# Learned estimates of DFT results for materials that may not exist

We ran ML-r2SCAN on the (100) surface of Ba5O4(O2) in C2/m and found that its γ_surf is 0.34 J m⁻².
We ran ML-r2SCAN on the (100) surface of La3RuN5 in P4/ncc and found that its γ_surf is 1.08 J m⁻².
We ran ML-r2SCAN+rVV10 on the (010) surface plane of monoclinic AlS6Sn4 in Cc and found that its γ_surf is 0.27 J m⁻².
We ran ML-r2SCAN on the (011) surface plane of orthorhombic CdGeHgO4 in Cmcm and found that its γ_surf is 0.68 J m⁻².
When the (110) surface plane of cubic NTm3Zn in Pm-3m is calculated with ML-r2SCAN, the γ_surf is 1.44 J m⁻².
When the (111) surface plane of triclinic AgAs8Ba3Hf4O32 in P1 is calculated with ML-r2SCAN, the γ_surf is 0.62 J m⁻².
When the (20-21) surface of CaRh2Ga3 in P6/mmm is calculated with ML-PBEsol, the γ_surf is 1.31 J m⁻².
When the (210) surface plane of triclinic Br10Cr2O2RbTl3V2 in P1 is calculated with ML-r2SCAN, the γ_surf is 0.12 J m⁻².
We ran ML-r2SCAN on the (211) surface plane of cubic Lu2O7Ti2 in Fd-3m and found that its γ_surf is 1.51 J m⁻².
When the (114) surface plane of tetragonal Al4Co2InMn in I4/mmm is calculated with ML-r2SCAN, the γ_surf is 1.34 J m⁻².
When the (310) surface plane of tetragonal B4Mo4Zr in P4_2/n is calculated with ML-r2SCAN, the γ_surf is 2.93 J m⁻².
We ran ML-r2SCAN on the (100) surface plane of tetragonal Ag2CaO4Si in I-4 and found that its γ_surf is 0.72 J m⁻².
When the (10-1) surface plane of monoclinic Ag2HgSe3SnTe in Cm is calculated with ML-r2SCAN, the γ_surf is 0.26 J m⁻².
When the (221) surface plane of orthorhombic IrSb2Ta2 in Pnnm is calculated with ML-PBEsol, the γ_surf is 1.03 J m⁻².
When the (10-12) surface plane of trigonal KMoO6Te in P-31c is calculated with ML-r2SCAN, the γ_surf is 0.36 J m⁻².
When the (20-23) surface plane of hexagonal NbPtZn in P6_3/mmc is calculated with ML-r2SCAN, the γ_surf is 2.07 J m⁻².